Note: every value here is a machine-learned estimate of the named method's result; none was calculated or measured. Some random noise has been added.

As for the Mo_i defect at the interface of Y on Ge(001) (remark: an idealized interface), the minimum segregation energy (interface minus semiconductor interior, at the most favourable site) with ML-estimated r2SCAN meta-GGA comes out at -3.14 eV.
ML-estimated HSE06 hybrid DFT predicts the pairing energy (positive = bound) for neutral defects for the vacancy–Sn complex (V_Ge–Sn_Si) in zinc-blende Si0.5Ge0.5 (F-43m, #216, atomically ordered alloy) to be 1.2 eV.
Applied to a nearest-neighbor F_{i}–Au_{Ge} pair in zinc-blende Si0.5Ge0.5 (an ordered alloy), ML-estimated HSE06 hybrid DFT gives the binding energy of the complex (energy cost of separating the pair) for neutral pair from neutral constituents as about 1.2 eV.
For the C_Si substitutional defect at an interface site in the LaSi$_{2}$/SiGe(110) stack (remark: an idealized interface), the best-site segregation energy (interface minus semiconductor interior) expected from ML-estimated r2SCAN meta-GGA is -1.1 eV.
The impurity-modified work of separation for Ir(111) on HfO$_{2}$(110) (polar orthorhombic hafnia structure) with Zr impurities at 1.4e15 cm⁻² trapped beneath the film (remark: this method failed a lab check: a work of adhesion's change between two substrates), according to ML-estimated r2SCAN+rVV10, is about 2.9 J/m2.
